tetragonal Ti₅Te₄(100) grown on rhombohedral CaPdF₆(011̄2) by ML-r²SCAN+rVV10 (remark: this method failed a lab check) → interface separation energy 3.24 J/m2
Pm-3n Nb3Sn(100) on Pbca ZnSb(001) by ML-r²SCAN+rVV10 (remark: this method failed a lab check) → interface separation energy 2.46 J/m2
rhombohedral RbSmS₂(101̄4) grown on γ-Mg₂GeO₄(111) by ML-r²SCAN+rVV10 (remark: this method failed a lab check) → interface separation energy 1.51 J/m2
P63/mmc CuScO2(11-22) on Fm-3m Mg2Si(110) by ML-r²SCAN+rVV10 (remark: this method failed a lab check) → interface separation energy 1.66 J/m2
P-3m1 La2O2S(0001) on Pnna SnWO4(010) by ML-r²SCAN+rVV10 (remark: this method failed a lab check) → interface separation energy 0.45 J/m2
hexagonal Be(0001) grown on hexagonal Al₅C₃N(0001) by ML-r²SCAN+rVV10 (remark: this method failed a lab check) → interface separation energy 0.89 J/m2
B1 MgO(100) grown on orthorhombic MoP₂(010) by ML-r²SCAN+rVV10 (remark: this method failed a lab check) → interface separation energy 0.43 J/m2
rhombohedral RbTbS₂(101̄4) grown on hexagonal WC(112̄0) by ML-r²SCAN+rVV10 (remark: this method failed a lab check) → interface separation energy 1.54 J/m2
tetragonal Ba₄As₂O(001) grown on rhombohedral GeSb₂Te₄(0001) by ML-r²SCAN+rVV10 (remark: this method failed a lab check) → interface separation energy 0.49 J/m2
cubic Nb₃Pt(110) grown on tetragonal CuBSe₂(101) by ML-r²SCAN+rVV10 (remark: this method failed a lab check) → interface separation energy 3.01 J/m2
P6/mmm NbB2(0001) on R3m InSe(0001) by ML-r²SCAN+rVV10 (remark: this method failed a lab check) → interface separation energy 2.03 J/m2
Aea2 Si2CN4(100) on Pnnm FeSe2(001) by ML-r²SCAN+rVV10 (remark: this method failed a lab check) → interface separation energy 1.00 J/m2
P4/nmm BiOCl(001) on C2/m HgCdO2(11-1) by ML-r²SCAN+rVV10 (remark: this method failed a lab check) → interface separation energy 0.37 J/m2
cubic AlAs(110) grown on GaSe(0001) (P6₃/mmc) by ML-r²SCAN+rVV10 (remark: this method failed a lab check) → interface separation energy 0.21 J/m2
hexagonal Ti(101̄0) grown on tetragonal HfSiS(001) by ML-r²SCAN+rVV10 (remark: this method failed a lab check) → interface separation energy 2.55 J/m2
rhombohedral LiPb(112̄0) grown on rhombohedral Bi(0001) by ML-r²SCAN+rVV10 (remark: this method failed a lab check) → interface separation energy 0.55 J/m2